Surrogate-model predictions for known or invented materials (not calculations):

When the GaAs0.0625Sb0.9375–Hg0.125Mg0.875S0.9375Te0.0625 heterointerface, pseudomorphic on Ge(001) is calculated with ML-HSE06+SOC (remark: this method failed a lab check), the CBO (Hg0.125Mg0.875S0.9375Te0.0625 − GaAs0.0625Sb0.9375) is -0.1 eV.

When CuLuB5O10 in Ibam (at 300 K) is calculated with ML-r2SCAN, the κ_lat without phonon-isotope scattering is 5 W/(m K).

When the ZrO2–ScSi3 interface is calculated with ML-r2SCAN (remark: a learned potential made the glass), the work of separation with slabs frozen at the interface geometry is 2.3 J m-2.

When AlInZnAs2Te in Cm (temperature: 300) is calculated with ML-r2SCAN, the direction-averaged phonon thermal conductivity of the isotopically pure crystal at 300 K from the Boltzmann transport equation with r2SCAN is 12 W/(m K).

We ran ML-HSE06 on potassium calcium carbonate fluoride (KCa(CO3)F) in P-6m2 and found that its high-frequency dielectric constant is 2.3.

We ran ML-r2SCAN on CaMg6Pt4 intermetallic in P-6m2 and found that its estimated E_gap is 0.0 eV.

We ran ML-HSE06 on S on N's site in YN in Fm-3m (remark: further charges may be stable) and found that its (0/+) defect level above the top of the valence band is 1.1 eV.

When LaGaAl2 intermetallic in Cmcm is calculated with ML-r2SCAN, the shear modulus is 47 GPa.

We ran ML-r2SCAN on Y7K21NF45 in P21/c (remark: without LO-TO splitting) and found that its highest-frequency Γ mode without LO–TO splitting is 562 cm⁻¹.

We ran ML-r2SCAN on the francium actinium fluoride FrAcF4 in P4/mmm (remark: without LO-TO splitting) and found that its highest-frequency Γ mode without LO–TO splitting is 346 cm⁻¹.

When Cmcm DyCl3(001) on R-3m Ba3Nb2O8(01-12), fit 2 is calculated with ML-r²SCAN+rVV10 with HSE06 band edges (remark: 4f levels left out), the VBO (DyCl3 − Ba3Nb2O8) is -0.1 eV.

We ran ML-r²SCAN+rVV10 on a film of Co2Si(101) [Pnma] on CdTe(100) [F-43m], coincidence cell 2 (remark: this method failed a lab check) and found that its ideal work of separation (W_sep) is 1.9 J m-2.

We ran ML-r2SCAN on LaCu2Fe3 in P6/mmm and found that its room-temperature resistivity is 34 μΩ·cm.

When Po at the O position (Po_O) in RaGe2O5 in Pnma is calculated with ML-HSE06 (remark: further charges may be stable), the (-/0) defect level above the top of the valence band is 4.0 eV.

We ran ML-r2SCAN on PdCuFe4AlSrO2 in I-4m2 and found that its estimated E_gap is 0.0 eV.

We ran ML-r²SCAN and r²SCAN+rVV10 on NaSmS2 in R-3m and found that its low-frequency dielectric constant is 13.

When La3Si7SnGe3Rh7 in P-4m2 is calculated with ML-r2SCAN, the plasma energy ħω_p is 4.0 eV.

We ran ML-r2SCAN on Sr2Cu4Al5 intermetallic in Fmmm and found that its bulk modulus B is 72 GPa.

We ran ML-r2SCAN on the In_Ge + Ge_In antisite pair in barium zinc indium germanide Ba3Zn2In2Ge4 in P-3m1 (charge: 0) and found that its swap energy ΔE_swap for two nearby atoms is 0.6 eV.

When the (111) surface plane of iron silicide Fe3Si5 in P-4n2 is calculated with an ML model of the study of adsorption in HSE06+D4 (starting from r²SCAN's structures), the adsorption energy ΔE_H calculated with HSE06+D4 is -0.8 eV.

We ran ML-HSE06+SOC on the In0.625Ga0.375As0.5Sb0.5–In0.1875Al0.8125As0.4375Sb0.5625 heterointerface, pseudomorphic on In0.125Ga0.875Sb(110) (remark: this method failed a lab check) and found that its CBO (In0.1875Al0.8125As0.4375Sb0.5625 − In0.625Ga0.375As0.5Sb0.5) is 0.9 eV.

When lithium periodate (LiIO4) in P-1 (at 300 K) is calculated with ML-r2SCAN, the κ_lat without phonon-isotope scattering is 1.9 W/(m K).

When amorphous Zr37B31Bi32 oxide is calculated with ML-r²SCAN+rVV10 (remark: a learned potential made the glass), the density is 6.0 g/cm^3.

We ran ML-PBEsol on As3Pt5 in Pm-3 and found that its room-temperature resistivity is 65 μΩ·cm.

When the Pd(110)/monolayer phosphorene junction is calculated with ML-r²SCAN+rVV10 with HSE06 band edges (remark: this method failed a lab check), the Ec − EF at the interface is 0.6 eV.

We ran ML-r²SCAN+rVV10 on Bi0.48Al0.36Zr0.16O1.58 glass (remark: a learned potential made the glass) and found that its density is 6.6 g/cm^3.

When the As_Al + Al_As antisite pair in ordered AlAs0.875P0.125 in F-43m (charge: 0) is calculated with ML-r2SCAN, the swap energy ΔE_swap for two nearby atoms is 3.3 eV.

When ZrGe on AlGaN2(0001) is calculated with ML-r2SCAN, the γ_int is 1.0 J m-2.

We ran ML-r²SCAN+rVV10 on P8H7SrNO5 in P21 and found that its effective mass (holes) is 2.6 m_e.

We ran ML-r²SCAN+rVV10 on Al35Se62Te3 glass (remark: a learned potential made the glass) and found that its Young's modulus is 32 GPa.

We ran ML-r²SCAN+rVV10 on the (20-3) surface of Pt3CrTe8 in C2/m and found that its workfunction is 4.9 eV.

When Sr9Ca4Ge8Au21 in Imm2 is calculated with ML-r2SCAN, the shear modulus is 26 GPa.